BaReO3 in Pnma by ML-r²SCAN => longitudinal wave velocity 5.4 km/s
AmTi2O6 in P-31m by ML-r²SCAN => longitudinal wave velocity 6.5 km/s
Ba2Ta2Zn6IrAu6 in P4/mmm by ML-r²SCAN => longitudinal wave velocity 3.3 km/s
CaAcMnN4 in Cm by ML-r²SCAN => longitudinal wave velocity 4.8 km/s
Mg2In2Sn2O in I4/mmm by ML-r²SCAN => longitudinal wave velocity 3.7 km/s
Y4GePTe2 in P2/m by ML-r2SCAN+rVV10 => longitudinal wave velocity 5.0 km/s
Ta3GeCo in Cmcm by ML-r²SCAN => longitudinal wave velocity 5.0 km/s
Sr3In4Ge4 in C2/m by ML-r²SCAN => longitudinal wave velocity 3.6 km/s
YHf4Sc5Bi3P4 in C2/m by ML-r²SCAN => longitudinal wave velocity 4.5 km/s
Nb3PSe3 in Fmmm by ML-r²SCAN => longitudinal wave velocity 4.9 km/s
La3RhIn2Al3 in P-62m by ML-r²SCAN => longitudinal wave velocity 4.3 km/s
ZnCu3Mo2Ir3Rh4 in I-4 by ML-r²SCAN => longitudinal wave velocity 5.4 km/s
Mg5PdIn4 in P4/mmm by ML-r²SCAN => longitudinal wave velocity 3.7 km/s
MgIn2Sb in P4/mmm by ML-r2SCAN+rVV10 => longitudinal wave velocity 3.1 km/s
V6WRu5 in Cmmm by ML-r²SCAN => longitudinal wave velocity 6.4 km/s
Y5Ti10Al3Ga2N5 in Pm by ML-r²SCAN => longitudinal wave velocity 6.8 km/s
Ca9Y6Cu6Ni9Sn10 in Pnma by ML-r²SCAN => longitudinal wave velocity 4.5 km/s
LuB2O4F in P3_2 by ML-r²SCAN => longitudinal wave velocity 6.7 km/s
La12Mg4ZnCo4Pd3 in I4/m by ML-r²SCAN => longitudinal wave velocity 3.2 km/s
Ba2CuGa2 in C2/m by ML-r²SCAN => longitudinal wave velocity 2.9 km/s
IrPd2Ru3Rh2 in Pmmm by ML-r²SCAN => longitudinal wave velocity 5.9 km/s
HoV5Mo4 in P4/mmm by ML-r²SCAN => longitudinal wave velocity 5.2 km/s
Rb7AlF12 in Pmn2_1 by ML-r²SCAN => longitudinal wave velocity 3.3 km/s
La2Pt2Al3 in C2/m by ML-r²SCAN => longitudinal wave velocity 4.2 km/s